According to ML-r2SCAN+rVV10, the tungsten diselenide (0001)/scandium niobate (110) interface, coincidence cell 2 has a shortest interatomic distance across the interface of 2.96 Å.